Estimates for ideal, clean interfaces

estimated r2SCAN+rVV10 predicts that the rhombohedral Ti2O3 (01-12)/orthorhombic K2SO4 (100) interface (remark: this method failed a lab check: work of separation) has an ideal work of separation of 0.8 J m⁻². estimated r2SCAN+rVV10 gives the hexagonal Er (0001)/orthorhombic CuTe (001) interface an ideal work of separation of 2.23 J m⁻². estimated r2SCAN+rVV10 gives the cubic HoTl (111)/hexagonal Ni3N (0001) interface an ideal work of separation of 3.28 J m⁻². estimated r2SCAN+rVV10 gives the cubic SrCl2 (111)/cubic PbSe (110) interface an ideal work of separation of 0.3 J m⁻². estimated r2SCAN+rVV10 predicts that Cu (111) bonded to A-type sesquioxide-type La2O3 (0001) (remark: this method failed a lab check: a work of adhesion's change between two substrates) has an ideal work of separation of 0.91 J m⁻². estimated r2SCAN+rVV10 predicts that the TaN (10-11) (P-62m)/trigonal SiTe2 (01-11) interface has an ideal work of separation of 1.59 J m⁻². estimated r2SCAN+rVV10 predicts that the cubic ZrW2 (100)/hexagonal LaCu2 (10-11) interface has an ideal work of separation of 3.44 J m⁻². estimated r2SCAN+rVV10 predicts that P4/nmm SrHCl(001) on P-43m Cu3VSe4(100) has an ideal work of separation of 0.5 J m⁻². estimated r2SCAN+rVV10 gives the tetragonal TiH2 (101)/orthorhombic Ag3AsS4 (110) interface (remark: this method failed a lab check: work of separation) an ideal work of separation of 1.48 J m⁻². estimated r2SCAN+rVV10 predicts that the cubic SrTl (110)/orthorhombic CrB4 (100) interface has an ideal work of separation of 2.35 J m⁻². estimated r2SCAN+rVV10 predicts that P63/mmc Ta3AlC2(0001) on Fd-3m LaRh2(111) has an ideal work of separation of 3.46 J m⁻². estimated r2SCAN+rVV10 predicts that the hexagonal LaGa2 (10-12)/monoclinic CuAl (001) interface has an ideal work of separation of 2.36 J m⁻². estimated r2SCAN+rVV10 predicts that the cubic Pb (100)/rhombohedral NaYS2 (10-14) interface (remark: this method failed a lab check: work of separation) has an ideal work of separation of 0.45 J m⁻². estimated r2SCAN+rVV10 predicts that the cubic K2Pt (110)/cubic SrO (100) interface has an ideal work of separation of 0.52 J m⁻². estimated r2SCAN+rVV10 predicts that the orthorhombic ScGe (010)/cubic TbAs (100) interface has an ideal work of separation of 1.27 J m⁻². estimated r2SCAN+rVV10 predicts that the hexagonal Sr (0001)/orthorhombic ZrSi2 (021) interface has an ideal work of separation of 1.95 J m⁻².